Properties predicted by machine learning for materials that may not exist

Formula  Symmetry  Functional  Remark  Result
K2PdCl2F2  Cmmm, No. 65  ML-r²SCAN+rVV10  -  energy offset between the first and second valence bands 0.07 eV
AgMg(110) on Ta-ended TaN(10−12) (tungsten carbide structure)  -  ML-r²SCAN+rVV10  this method failed a lab check  equilibrium contact angle 0 degrees
NbNi2Sn4Pt2  Pnma, No. 62  ML-r2SCAN  -  Drude plasma energy (maximum over directions) 4.1 eV
cubic SrF2 (111) with a TiSi2 (001) (Fddd) overlayer  -  ML-r²SCAN+rVV10 with HSE06 band edges  this method failed a lab check  Schottky barrier Φp 7.0 eV